A fitted model's guesses (not simulated directly).

I4/mcm Mo5Si3(100) on Fm-3m PdS(100) was studied in ML-r2SCAN+rVV10 with HSE06 band edges (remark: this method failed a lab check), where its electron barrier height equals 0.27 eV.
Within ML-r2SCAN+rVV10 with HSE06 band edges, a tetragonal CuAu(001)/half-Heusler TaRuSb(110) Schottky contact (remark: this method failed a lab check) is found to have an electron barrier height of 0.64 eV.